formula & space group & case & method & frequency at 90% cumulative lattice thermal conductivity [cm⁻¹] \\
\hline
BaBiO(AsO4) & P-1 & at 300 K & ML-DFT-r2SCAN & 167 \\
Zn$_{4}$CdTe$_{4}$S & Imm2, No. 44 & T = 300 K & ML-r2SCAN+rVV10 & 70.2 \\
Mg2ScNbO6 & R3 & at 300 K & ML-DFT-r2SCAN & 197 \\
BaBe$_{2}$As$_{2}$O$_{8}$ & R$\bar{3}$, No. 148 & T = 300 K & ML-r2SCAN+U & 321 \\
Fe$_{8}$InZn$_{7}$F$_{48}$ & Pc, No. 7 & T = 300 K & ML-r2SCAN+U & 188 \\
TaIrCaO$_{6}$ & P4$_{2}$nm, No. 102 & T = 300 K & ML-DFT-r2SCAN & 157 \\
GaYGeO$_{5}$ & Pbam, No. 55 & T = 300 K & ML-DFT-r2SCAN & 193 \\
Na$_{3}$RbS$_{2}$ & P$\bar{3}$m1, No. 164 & T = 300 K & ML-r2SCAN+rVV10 & 157 \\
AuSr$_{2}$F$_{6}$ & P$\bar{1}$, No. 2 & T = 300 K & ML-DFT-r2SCAN & 158 \\
LiCu2SbS4 & I-42m & at 300 K & ML-DFT-r2SCAN & 70.2 \\
InFeZnO$_{4}$ & Imma, No. 74 & T = 300 K & ML-r2SCAN+U & 147 \\
Sn$_{2}$Mg$_{6}$Ge & Immm, No. 71 & T = 300 K & ML-DFT-r2SCAN & 137 \\